Estimates for ideal, clean interfaces

## Fm3̄m Th (111) on an I4₁/amd YPO₄ (100) substrate
ML-predicted r2SCAN+rVV10 results
remark: this method failed a lab check: work of separation
work of separation (WoS): 1.2 J/m2

## Fm-3m ThSe(100) on Fm-3m NbN(100)
ML-predicted r2SCAN+rVV10 results
work of separation (WoS): 1.33 J/m2

## Pm3̄m LuMg (100) on a Pm3̄n Mo₃Ga (100) substrate
ML-predicted r2SCAN+rVV10 results
work of separation (WoS): 3.48 J/m2

## Fm3̄m ScSb (100) on a P4₂/mnm RuO₂ (110) substrate
ML-predicted r2SCAN+rVV10 results
work of separation (WoS): 2.48 J/m2

## I4̄2m V₃S (100) on a Fm3̄m Cu (100) substrate
ML-predicted r2SCAN+rVV10 results
work of separation (WoS): 2.81 J/m2

## Fm3̄m Cs₂TeBr₆ (100) on a Cmc2₁ Bi₂SiO₅ (100) substrate
ML-predicted r2SCAN+rVV10 results
work of separation (WoS): 0.33 J/m2

## Ta (110) on an IrO₂ (110) (rutile structure) substrate
ML-predicted r2SCAN+rVV10 results
remark: this method has passed no lab check, and failed one on pairs that react
interfacial cleavage energy: 4.99 J/m2

## Im-3m Nb(110) on F-43m SiGe(110)
ML-predicted r2SCAN+rVV10 results
remark: this method failed a lab check: work of separation
work of separation (WoS): 3.41 J/m2

## Pt(111) on W2C(111) (ζ-Fe2N structure)
ML-predicted r2SCAN+rVV10 results
remark: this method has passed no lab check, and failed one on pairs that react
interfacial cleavage energy: 4.32 J/m2

## Imm2 Cu₂SnTe₃ (101) on a P3̄m1 SnS₂ (0001) substrate
ML-predicted r2SCAN+rVV10 results
remark: this method failed a lab check: work of separation
work of separation (WoS): 0.37 J/m2

## I-42m V3S(110) on F-43m SiGe(110)
ML-predicted r2SCAN+rVV10 results
remark: this method failed a lab check: work of separation
work of separation (WoS): 2.45 J/m2

## La (001) on an Al₂O₃ (0001) (corundum structure) substrate
ML-predicted r2SCAN+rVV10 results
remark: this method failed a lab check: a work of adhesion's change between two substrates
interfacial cleavage energy: 1.79 J/m2

## Fm3̄m Pt (110) on an Im3̄m Na (111) substrate
ML-predicted r2SCAN+rVV10 results
work of separation (WoS): 2.6 J/m2

## Pm3̄m UO₃ (110) on a Cmc2₁ Sr₂Nb₂O₇ (010) substrate
ML-predicted r2SCAN+rVV10 results
work of separation (WoS): 0.8 J/m2

## Cmcm CaAg(111) on P4/mmm MnAl(001)
ML-predicted r2SCAN+rVV10 results
work of separation (WoS): 2.09 J/m2

## I4/mmm Pt₂Si (112) on a Pm3̄m PdCu₃ (100) substrate
ML-predicted r2SCAN+rVV10 results
work of separation (WoS): 3.21 J/m2

## Pnma TiB (101) on a Fm3̄m TiC (100) substrate
ML-predicted r2SCAN+rVV10 results
work of separation (WoS): 3.58 J/m2

## Fm3̄m Al (111) on a P4/mmm K₂PdCl₄ (100) substrate
ML-predicted r2SCAN+rVV10 results
remark: this method failed a lab check: work of separation
work of separation (WoS): 0.4 J/m2

## Pm-3n Mo3Ge(100) on P-4m2 InGaSb2(100) [zincblende (110)]
ML-predicted r2SCAN+rVV10 results
remark: this method failed a lab check: work of separation
work of separation (WoS): 2.38 J/m2

## Fm-3m LaSb(100) on F-43m BP(110)
ML-predicted r2SCAN+rVV10 results
remark: this method failed a lab check: work of separation
work of separation (WoS): 1.25 J/m2

## I4/mmm Ba3In2O6(001) on Fd-3m CoCr2O4(100)
ML-predicted r2SCAN+rVV10 results
work of separation (WoS): 1.57 J/m2

## P6222 TaGe2(0001) on P212121 GeF2(011)
ML-predicted r2SCAN+rVV10 results
remark: this method failed a lab check: work of separation
work of separation (WoS): 1.09 J/m2

## Fm3̄m Co (111) on a R3̄m KNdTe₂ (101̄1) substrate
ML-predicted r2SCAN+rVV10 results
remark: this method failed a lab check: work of separation
work of separation (WoS): 1.01 J/m2

## Fm3̄m Th (111) on a P6₃/mmc VP (101̄0) substrate
ML-predicted r2SCAN+rVV10 results
work of separation (WoS): 2.89 J/m2

## Pa3̄ FeS₂ (100) on a P6₃mc GaN (112̄0) substrate
ML-predicted r2SCAN+rVV10 results
work of separation (WoS): 2.37 J/m2

## Pm-3m NbRh3(110) on Pm-3n Nb3Te(110)
ML-predicted r2SCAN+rVV10 results
work of separation (WoS): 6.26 J/m2

## P4/mcc NbTe₄ (100) on a P6₃/m Nb₃S₄ (101̄0) substrate
ML-predicted r2SCAN+rVV10 results
work of separation (WoS): 1.12 J/m2

## P6₃/mmc Hf (0001) on an I4/mcm Ta₂Ni (110) substrate
ML-predicted r2SCAN+rVV10 results
work of separation (WoS): 4.64 J/m2

## Pnma Ir₃Si₄ (100) on a Pm3̄m ScPt₃ (100) substrate
ML-predicted r2SCAN+rVV10 results
work of separation (WoS): 4.4 J/m2

## I4̄2d ZnCN₂ (110) on a R3̄m RbTmO₂ (101̄4) substrate
ML-predicted r2SCAN+rVV10 results
work of separation (WoS): 0.67 J/m2

## I4/mmm Y₂BiO₂ (101) on a Fm3̄m Co (100) substrate
ML-predicted r2SCAN+rVV10 results
work of separation (WoS): 1.56 J/m2

## Pnma PtGe (001) on an I4/mcm AgAuF₄ (100) substrate
ML-predicted r2SCAN+rVV10 results
remark: this method failed a lab check: work of separation
work of separation (WoS): 1.98 J/m2